Estimated by a model fitted to DFT

1. Pmmn Cu3Al(100) on P21/m ZrS3(001): surrogate r2SCAN+rVV10 (remark: this method failed a lab check: work of separation) W_sep 0.83 J m⁻²
2. CdSnAs₂(110)/CdZnTe₂(112) [zincblende (110)] junction: surrogate r2SCAN+rVV10 W_sep 1.04 J m⁻²
3. Bi(0001)/WC(112̄0) junction: surrogate r2SCAN+rVV10 W_sep 1.64 J m⁻²
4. Cu₂HgSiTe₄(001)/LaAsTe(101) junction: surrogate r2SCAN+rVV10 W_sep 0.54 J m⁻²
5. Pm-3m VRh3(100) on I-42d ZnGeP2(100): surrogate r2SCAN+rVV10 (remark: this method failed a lab check: work of separation) W_sep 3.18 J m⁻²
6. Ta₂C(0001)/Na₂PtO₂(010) junction: surrogate r2SCAN+rVV10 (remark: this method failed a lab check: work of separation) W_sep 1.99 J m⁻²
7. Pm-3m CuAu3(110) on Fm-3m Ca(110): surrogate r2SCAN+rVV10 W_sep 3.45 J m⁻²
8. Pnma TiB(210) on F-43m LuNiSb(100): surrogate r2SCAN+rVV10 (remark: this method failed a lab check: work of separation) W_sep 2.75 J m⁻²